Within ML-r2SCAN+rVV10, amorphous GePTeS (atomic ratio Ge:P:Te:S = 54:7:7:32) (remark: a learned potential made the glass) is found to have a Young's modulus E of 43.8 GPa.
Within ML-r2SCAN+rVV10, amorphous Y24.7Zr8.2Ti4.5O62.5 (remark: a learned potential made the glass) is found to have a Young's modulus E of 121 GPa.
Within ML-r2SCAN+rVV10, amorphous W91Ge9 oxide (remark: a learned potential made the glass) is found to have a Young's modulus E of 39.2 GPa.
Within ML-r2SCAN+rVV10, amorphous Si56Ta26Hf18 oxide (remark: a learned potential made the glass) is found to have a Young's modulus E of 72 GPa.
Within ML-r2SCAN+rVV10, amorphous SiB:H (37 at.% Si, 37 at.% B and 26 at.% H, 1.372 g/cm3) (remark: a learned potential made the glass) is found to have a Young's modulus E of 42.6 GPa.
Within ML-r2SCAN+rVV10, amorphous Ta21.8Ba9.9Si1.3O67 (remark: a learned potential made the glass) is found to have a Young's modulus E of 65 GPa.
Within ML-r2SCAN, amorphous Al65Ta20Zr15 (remark: a learned potential made the glass; the modulus is about 15% above a fully relaxed glass's) is found to have a Young's modulus E of 135 GPa.
amorphous Al oxynitride with 29% N was studied in ML-r2SCAN+rVV10 (remark: a learned potential made the glass), where its Young's modulus E equals 186 GPa.
amorphous As66Zn4Se30 was studied in ML-r2SCAN+rVV10 (remark: a learned potential made the glass), where its Young's modulus E equals 22.4 GPa.
amorphous Al32.1Te6.6O61.3 was studied in ML-r2SCAN+rVV10 (remark: a learned potential made the glass), where its Young's modulus E equals 130 GPa.
amorphous Ta16.3Nb12.3O71.4 was studied in ML-r2SCAN+rVV10 (remark: a learned potential made the glass), where its Young's modulus E equals 78 GPa.
Within ML-r2SCAN+rVV10, amorphous GaGeTe (atomic ratio Ga:Ge:Te = 17:11:72) (remark: a learned potential made the glass) is found to have a Young's modulus E of 22.6 GPa.
Within ML-r2SCAN+rVV10, amorphous GePTeS (atomic ratio Ge:P:Te:S = 19:6:18:57) (remark: a learned potential made the glass) is found to have a Young's modulus E of 14.9 GPa.
Within ML-r2SCAN+rVV10, amorphous Ta61Cu39 oxide (remark: a learned potential made the glass) is found to have a Young's modulus E of 88 GPa.
amorphous Mo32Ga29Sb23W16 oxide was studied in ML-r2SCAN+rVV10 (remark: a learned potential made the glass), where its Young's modulus E equals 50.4 GPa.
amorphous FeCoNiB (atomic ratio Fe:Co:Ni:B = 43:17:17:23) was studied in ML-r2SCAN (remark: a learned potential made the glass; the modulus is about 15% above a fully relaxed glass's), where its Young's modulus E equals 172 GPa.
Within ML-r2SCAN+rVV10, amorphous Zn27.8Ge7.5In5.7Ga3.1O55.9 (remark: a learned potential made the glass) is found to have a Young's modulus E of 91 GPa.
Within ML-r2SCAN+rVV10, amorphous InSiSe (atomic ratio In:Si:Se = 31:11:58) (remark: a learned potential made the glass) is found to have a Young's modulus E of 28.7 GPa.
Within ML-r2SCAN+rVV10, amorphous Si14.8Zr8.6W7.4O69.1 (remark: a learned potential made the glass) is found to have a Young's modulus E of 57 GPa.
amorphous GeSbTe (atomic ratio Ge:Sb:Te = 8:55:37) was studied in ML-r2SCAN+rVV10 (remark: a learned potential made the glass), where its Young's modulus E equals 25.9 GPa.
Within ML-r2SCAN, amorphous CuNSe (atomic ratio Cu:N:Se = 61:33:6) (remark: a learned potential made the glass; the modulus is about 15% above a fully relaxed glass's) is found to have a Young's modulus E of 57 GPa.
amorphous Sb17Ge7Se58S18 was studied in ML-r2SCAN+rVV10 (remark: a learned potential made the glass), where its Young's modulus E equals 15.8 GPa.
Within ML-r2SCAN+rVV10, amorphous Si53Zr16Fe17La14 oxide (remark: a learned potential made the glass) is found to have a Young's modulus E of 76 GPa.
amorphous C95Ta5 at 3.021 g/cm³ was studied in ML-r2SCAN+rVV10 (remark: a learned potential made the glass), where its Young's modulus E equals 619 GPa.